All results below come from a machine-learned surrogate that estimates what the named method would give; none is a calculation or measurement. Some random noise has been added.

Based on ML-predicted DFT (r2SCAN), the work of separation (relaxed separated slabs minus the joined interface, per unit area, with the impurity on its preferred side) for the Cd(0001)/baddeleyite-structured HfO2(001) junction incorporating fluorine at 13.3 atoms per nm² (remark: not checked against measurements) is estimated at 1.56 J/m².
ML-predicted hybrid DFT (HSE06) | a defect pair of a N-for-Se substitution and an O interstitial defect (N_Se–O_i) in 2H-tungsten diselenide | binding energy for neutral pair from neutral constituents (isolated defects minus complex) | 0.4 eV
The ML-predicted hybrid DFT (HSE06) complex binding energy (neutral pair from neutral constituents, > 0 is attractive) for a nickel substitutional on germanium adjacent to vanadium in an interstitial position in zincblende Si0.5Ge0.5 (ordered alloy) is 2.0 eV.
With ML-predicted hybrid DFT (HSE06), the Eb (> 0 is attractive) for neutral defects for the (V(Ga)–Ag(i)) defect complex in zincblende gallium monoarsenide (F-43m, no. 216) is 3.49 eV.
Here the segregation energy per dopant atom for substitutional gallium in the interfacial region of CoSi2/Si(111) (remark: an idealized interface) is given by ML-predicted DFT (r2SCAN) as -0.81 eV.
Next is a single copper interstitial bound to the vacancy-centred AlV cluster in diamond-cubic Ge, where ML-predicted hybrid DFT (HSE06) puts the interstitial detachment energy (cost of moving the added interstitial far from the cluster, all species neutral) at 2.5 eV.
For the incremental interstitial binding energy of the vanadium interstitial trapped by a cluster of three As substituted next to a vacancy in diamond cubic Si (Fd-3m) (remark: all defects neutral), ML-predicted hybrid DFT (HSE06) yields 1.8 eV.
For the relaxed work of separation (cost per unit area of detaching the film, with the impurity on the more favourable face) of YF3(001) coated with Ru(0001), with 1/4 ML of silicon at the boundary (remark: this method failed a lab check: a work of adhesion's change between two substrates), ML-predicted r2SCAN+rVV10 yields about 0.80 J/m².
